Machine-learning estimates, not calculations

Q: What does estimated HSE06 give for B on the Al site paired with a vacant O site in rhombohedral LaAlO3?
A: The binding energy of the complex formed via B_Al(+1) + v_O(+2) → B_Al–v_O(+3) is 0.65 eV.

Q: What does ML-predicted HSE06 give for the Al_W-Te_S complex in 2H-WS2 (P63/mmc)?
A: The complex binding energy with E_F at the conduction band's bottom is 0.13 eV.